Estimated by a model fitted to DFT

a film of monoclinic NbSb$_2$(10-1) on cubic Pt(111) was studied in estimated r²SCAN+rVV10, where its work of separation per unit area equals 2.54 J m-2.

a film of hexagonal Zr$_5$Si$_3$(0001) on rhombohedral Ba$_2$PCl(0001) was studied in estimated r²SCAN+rVV10 (remark: this method failed a lab check: work of separation), where its work of separation per unit area equals 1.01 J m-2.

a film of cubic YPd$_3$(110) on orthorhombic Na$_3$AgO$_2$(110) was studied in estimated r²SCAN+rVV10 (remark: this method failed a lab check: work of separation), where its work of separation per unit area equals 1.58 J m-2.

P4/mbm Mo3B2(110) on P-3m1 SrMg2Sb2(0001) was studied in estimated r²SCAN+rVV10 (remark: this method failed a lab check: work of separation), where its work of separation per unit area equals 1.89 J m-2.

a film of tetragonal PrOI(001) on cubic Rb$_2$Te(110) was studied in estimated r²SCAN+rVV10, where its work of separation per unit area equals 0.16 J m-2.

Within estimated r²SCAN+rVV10, P6/mmm TaB2(0001) on P6/mmm YGa2(10-11) is found to have a work of separation per unit area of 3.73 J m-2.

Within estimated r²SCAN+rVV10, a film of cubic LiI(111) on hexagonal BN(0001) is found to have a work of separation per unit area of 0.23 J m-2.

a film of hexagonal CdSe(10-10) on monoclinic ZnWO$_4$(110) was studied in estimated r²SCAN+rVV10, where its work of separation per unit area equals 0.65 J m-2.

P63/mmc LiO(0001) on I-42d AgGaSe2(103) was studied in estimated r²SCAN+rVV10, where its work of separation per unit area equals 0.58 J m-2.

Within estimated r²SCAN+rVV10, P-3m1 TiTe2(0001) on I4/mcm Ta5Si3(211) is found to have a work of separation per unit area of 1.4 J m-2.

Within estimated r²SCAN+rVV10, a film of tetragonal Sn(100) on cubic Ca(100) is found to have a work of separation per unit area of 1.63 J m-2.

a film of cubic Ta(100) on hexagonal TlInS$_2$(0001) was studied in estimated r²SCAN+rVV10 (remark: this method failed a lab check: work of separation), where its work of separation per unit area equals 0.85 J m-2.

Within estimated r²SCAN+rVV10, a film of hexagonal AlTi$_4$N$_3$(0001) on rhombohedral Ba$_2$BiSbO$_6$(01-12) (remark: this method failed a lab check: work of separation) is found to have a work of separation per unit area of 1.86 J m-2.

a film of cubic HoHg(100) on rhombohedral MoB$_2$(10-14) was studied in estimated r²SCAN+rVV10, where its work of separation per unit area equals 3.29 J m-2.

Pm-3m LuMg(110) on P21/c Pd7Se2(10-1) was studied in estimated r²SCAN+rVV10, where its work of separation per unit area equals 4.05 J m-2.

a film of monoclinic Ir$_4$Si$_5$(001) on orthorhombic TaNi$_3$(010) was studied in estimated r²SCAN+rVV10, where its work of separation per unit area equals 4.92 J m-2.

Cmcm FeAl6(001) on P-3m1 PtSe2(0001) was studied in estimated r²SCAN+rVV10, where its work of separation per unit area equals 0.91 J m-2.

a film of hexagonal Pt$_2$Si$_3$(10-10) on cubic ThRh$_3$(100) was studied in estimated r²SCAN+rVV10, where its work of separation per unit area equals 4.78 J m-2.

Within estimated r²SCAN+rVV10, a film of cubic Mo$_3$Al$_2$C(110) on cubic KMgH$_3$(110) (remark: this method failed a lab check: work of separation) is found to have a work of separation per unit area of 1.59 J m-2.

a film of tetragonal Zr$_3$Te(110) on cubic Nb$_3$Au(100) was studied in estimated r²SCAN+rVV10, where its work of separation per unit area equals 4.09 J m-2.

Within estimated r²SCAN+rVV10, a film of orthorhombic Ru$_2$Si(001) on hexagonal NiAs(10-11) is found to have a work of separation per unit area of 3.32 J m-2.

Within estimated r²SCAN+rVV10, a film of tetragonal PrOBr(001) on hexagonal ZnO(10-10) is found to have a work of separation per unit area of 0.39 J m-2.

Within estimated r²SCAN+rVV10, Pnma NiSi(111) on Pnma ThS2(100) (remark: this method failed a lab check: work of separation) is found to have a work of separation per unit area of 1.31 J m-2.

Within estimated r²SCAN+rVV10, a film of rhombohedral MoS$_2$(0001) on orthorhombic Bi$_2$Al$_4$O$_9$(100) is found to have a work of separation per unit area of 0.17 J m-2.

Within estimated r²SCAN+rVV10, Fm-3m Au(110) on R-3m NaScO2(10-14) (remark: this method failed a lab check: work of separation) is found to have a work of separation per unit area of 0.78 J m-2.

CoAl(110)/wurtzite-structured AlN(10−10) was studied in estimated r²SCAN+rVV10 (remark: this method failed its lab check), where its interface separation energy equals 2.32 J m-2.

a film of tetragonal CuGaSe$_2$(101) on cubic Li$_2$S(110) was studied in estimated r²SCAN+rVV10, where its work of separation per unit area equals 0.51 J m-2.

a film of cubic PrPt$_2$(111) on tetragonal MoO$_2$(101) was studied in estimated r²SCAN+rVV10, where its work of separation per unit area equals 3.27 J m-2.

I4/mcm Ni2B(110) on I4/mmm Li2CN2(100) was studied in estimated r²SCAN+rVV10 (remark: this method failed a lab check: work of separation), where its work of separation per unit area equals 1.14 J m-2.

Within estimated r²SCAN+rVV10, a film of trigonal CaI$_2$(0001) on orthorhombic BaI$_2$(001) is found to have a work of separation per unit area of 0.14 J m-2.

Within estimated r²SCAN+rVV10, Pm-3m LaMg(110) on F-43m BeS(110) (remark: this method failed a lab check: work of separation) is found to have a work of separation per unit area of 1.01 J m-2.

a film of rhombohedral Ni$_3$S$_2$(10-11) on orthorhombic InGaN$_2$(100) [wurtzite (11-20)] was studied in estimated r²SCAN+rVV10 (remark: this method failed a lab check: work of separation), where its work of separation per unit area equals 1.84 J m-2.